compound, space group, theory, remark, minimum lattice thermal conductivity [W/(m K)]
RaF2, Fm-3m, ML-r2SCAN, -, 0.537
Hf₂Al₃C₄, "P6₃/mmc, no. 194", ML-r2SCAN, "probably metallic, and in good metals electrons carry most of the heat", 1.87
Sr₁₆Zr₇Ni₂₄Ir₃₂Rh, "I4mm, no. 107", ML-r2SCAN, "probably metallic, and in good metals electrons carry most of the heat", 0.700
Ba₆RhPdIn, "P312, no. 149", ML-r2SCAN, "probably metallic, and in good metals electrons carry most of the heat", 0.214
Ra₂LaPtO₆, "Fm3̄m, no. 225", ML-r2SCAN, "probably metallic, and in good metals electrons carry most of the heat", 0.85
Ba₃Sr₃Ca₈Pt₃Rh₂, "Cmmm, no. 65", ML-r2SCAN, "probably metallic, and in good metals electrons carry most of the heat", 0.333
KNa2Ni2O4, P21/c, ML-r2SCAN, -, 1.00
Ba₂Mg₂Ni₃C₅, "P1, no. 1", ML-r2SCAN, "probably metallic, and in good metals electrons carry most of the heat", 0.91
Cs₂SnS₃, "C2/m, no. 12", ML-r2SCAN, -, 0.264
V₃Cu₂C, "P4/mmm, no. 123", ML-r2SCAN, "probably metallic, and in good metals electrons carry most of the heat", 1.50
CuMg(SeO₄)₂, "P2₁/c, no. 14", ML-r2SCAN, -, 1.16
Sn6AgAl, I4/mmm, ML-r2SCAN, "probably metallic, and in good metals electrons carry most of the heat", 0.417
YPt₄, "I4/mmm, no. 139", ML-r2SCAN, "probably metallic, and in good metals electrons carry most of the heat", 0.663
Y₂Cu₄Ga₃Rh, "P4̄m2, no. 115", ML-r2SCAN, "probably metallic, and in good metals electrons carry most of the heat", 0.751
Ba₂Mn₂BiSbO₁₂, "P312, no. 149", ML-r2SCAN+U, -, 0.94
TmSc₄Al₅, "P4/mmm, no. 123", ML-r2SCAN, "probably metallic, and in good metals electrons carry most of the heat", 0.94
Ti₃Mo₃B₄, "Amm2, no. 38", ML-r2SCAN, "probably metallic, and in good metals electrons carry most of the heat", 2.12
Ag₆Bi₇B₇O₂₄, "P1̄, no. 2", ML-r2SCAN, -, 0.724
SrYZnBi₂, "Cmc2₁, no. 36", ML-r2SCAN+rVV10, "probably metallic, and in good metals electrons carry most of the heat", 0.389
Pd2Au2Sn, P-3m1, ML-r2SCAN, "probably metallic, and in good metals electrons carry most of the heat", 0.499
YbMn₄Se, "P6̄2c, no. 190", ML-r2SCAN, "probably metallic, and in good metals electrons carry most of the heat", 0.690
K2Cu2, I41/acd, ML-r2SCAN, -, 0.324
Ba₃SrAg₃Pd₁₀, "R3̄m, no. 166", ML-r2SCAN, "probably metallic, and in good metals electrons carry most of the heat", 0.557
ZrIr₅, "Cmmm, no. 65", ML-r2SCAN, "probably metallic, and in good metals electrons carry most of the heat", 1.04
ZrSn₂Ge, "I4mm, no. 107", ML-r2SCAN, "probably metallic, and in good metals electrons carry most of the heat", 0.696
AuZn11, P6/mmm, ML-r2SCAN, "probably metallic, and in good metals electrons carry most of the heat", 0.788
Sr3Ca24ZrNb6Sn6, P-42m, ML-r2SCAN, "probably metallic, and in good metals electrons carry most of the heat", 0.484
C16H12N2GdTe5, P-1, ML-r2SCAN+rVV10, -, 0.540
Hf₂TiSi₂, "C2/m, no. 12", ML-r2SCAN, "probably metallic, and in good metals electrons carry most of the heat", 1.03
Nb₄GaSnC₂, "P6̄m2, no. 187", ML-r2SCAN, "probably metallic, and in good metals electrons carry most of the heat", 1.18
Mn₃Co₃Rh₄, "Amm2, no. 38", ML-r2SCAN, "probably metallic, and in good metals electrons carry most of the heat", 1.14
Pt₃As, "Pmmn, no. 59", ML-r2SCAN, "probably metallic, and in good metals electrons carry most of the heat", 0.567